Estimates, from a fitted model

For comparison, TbAlTeF4 has an ML-estimated static permittivity of 10.7.

As discussed, the ML-estimated static permittivity of MnNiO2 (Fm-3m) is 7.8.

PCl5    ML-estimated static dielectric constant    3.61

CdBa2Y2PtO8 has an ML-estimated static dielectric constant of 16.8 at room temperature.